Output of a DFT surrogate for materials that may not exist (not calculations):

intermetallic Bi2Mo (space group Cmme), (113) surface plane; ML-r2SCAN; electron work function 4.1 eV
intermetallic FeRh3Bi8 (space group Cm); ML-r2SCAN; rigidity modulus 27 GPa
ZrTeS3 (space group Pnma), neutral Zr vacancy, Zr-rich; ML-r²SCAN+rVV10; formation enthalpy 7.0 eV
KTaxNb1−xO3 (x = 0.5)/YInO3, (001) orientation, at the in-plane lattice constant of LaGaO3; an ML model of a dielectric-dependent hybrid+SOC (remark: this method failed a lab check); band offset VBM(first layer) − VBM(second layer) -0.3 eV
SrHfxSn1−xO3 (x = 0.5)/SrHfO3, (001) orientation, at the in-plane lattice constant of AgNbO3; an ML model of a dielectric-dependent hybrid+SOC (remark: this method failed a lab check); band offset CBM(second layer) − CBM(first layer) -0.4 eV
Sn(100)–CaCO3(10−14) interface; ML-r²SCAN+rVV10 with HSE06 band edges; electron Schottky barrier 3.7 eV
Fe2NF3 (space group P21/c); ML-r²SCAN+U+rVV10; rigidity modulus 37 GPa
LaAl11Fe8Co21Ni14 (space group P1); ML-r2SCAN; ΔHf -0.3 eV per atom